Approximate values: calculated results with some random noise added.

Estimated top of the highest hop in which the guest moves for diffusion of Ti-site Cu via Ti vacancies in hcp Ti (approximate r²SCAN): 0.66 eV.
Approximate r²SCAN puts the migration barrier (along [0 1 0]) for interstitial Mg (Mgᵢ) diffusion in β-Ga₂O₃ (doubly positive) at about 0.96 eV.
Q: What is the approximate HSE06 with spin–orbit coupling segregation energy from the bulk for P substituting for Si in atomic layer 2 of the interface between amorphous Ti₀.₃₃Si₀.₆₇ and Si (site 4, coordinated by 1 Ti and 4 Si, sample 2)? A: about -0.3 eV.
With the approximate HSE functional, the partition energy (inside In0.25Ga0.75As less inside GaAs) for interfacial As-site Se in the In₀.₂₅Ga₀.₇₅As/GaAs(001) heterostructure (1.56×10¹⁴ cm⁻²) works out to about -0.13 eV.
If approximate r2SCAN with HSE06 band edges is used for RuSb on an InP(001) substrate (remark: this method failed its lab check), the resulting hole barrier is 1.03 eV.
We consider N on O's site next to N on O's site in Si2N2O (Cmc21), for which the approximate HSE binding energy (positive if they attract) (between neutral defects) is 0.82 eV.
Approximate r²SCAN migration barrier (in all three dimensions) for P migration by the vacancy mechanism in BAs (F-43m, zinc-blende, on As's site, paired with a vacancy of As, charge -1, unpaired electrons: 2) (remark: In r2SCAN the search met a form with two or more host atoms on other elements' sites, 4.1 eV under the path's top): about 6.5 eV.
In the approximate HSE description of a Te substitutional neighboring a Pt substitutional in diamond cubic Si, the binding energy (positive if they attract) (Fermi level at mid-gap) is about 1.4 eV.
The value we adopt for the approximate r²SCAN migration barrier (in all three dimensions) of diffusion of Pt-site Au via Pt vacancies in fcc Pt is 1.0 eV.
The approximate HSE functional places the transition level below conduction band (+1/0) for a substitutional Li impurity at the Ga site neighboring a substitutional Be impurity at the Ga site in wurtzite GaN (remark: the host may rearrange around Be_Ga–Li_Ga(+1); the host may rearrange around Be_Ga–Li_Ga(0)) at about 3.37 eV.
